Learned estimates of DFT results for known or invented materials (not first-principles results):

Compound, Symmetry, System, Method, Result
As2Ca3O, #55, temperature: 300 K, ML-r2SCAN+rVV10, k_L (no isotope scattering) 3.10 W/(m K)
BaCaTe4, P4/nbm, at 300 K, ML-r²SCAN, k_L (no isotope scattering) 1.35 W/(m K)
NiO8Rb6Si2, #2, temperature: 300 K, ML-r2SCAN+U, k_L (no isotope scattering) 0.73 W/(m K)
Li3S3Sb, #33, temperature: 300 K, ML-r²SCAN, k_L (no isotope scattering) 1.74 W/(m K)
AgInLa2S12W3, #98, temperature: 300 K, ML-r²SCAN, k_L (no isotope scattering) 1.04 W/(m K)
ScBiSe3, Immm, -, ML-r2SCAN+rVV10, "isotope-pure κ_ph at T = 300 K, averaged over directions (BTE, r2SCAN) 2.41 W/(m K)"
CuNa3S6Se2Y4, #8, temperature: 300 K, ML-r²SCAN, k_L (no isotope scattering) 1.91 W/(m K)
SrMgF4, C2/c, -, ML-r²SCAN, "isotope-pure κ_ph at T = 300 K, averaged over directions (BTE, r2SCAN) 2.99 W/(m K)"
Be3Cd3Se5Te, #46, temperature: 300 K, ML-r2SCAN+rVV10, k_L (no isotope scattering) 5.1 W/(m K)
Be3S2Se4Zn3, #122, -, ML-r²SCAN, "isotope-pure κ_ph at T = 300 K, averaged over directions (BTE, r2SCAN) 17.3 W/(m K)"
GaMgO4V, #74, temperature: 300 K, ML-r2SCAN+U, k_L (no isotope scattering) 31.8 W/(m K)
Li2InBSe4, I-4, at 300 K, ML-r²SCAN, k_L (no isotope scattering) 5.7 W/(m K)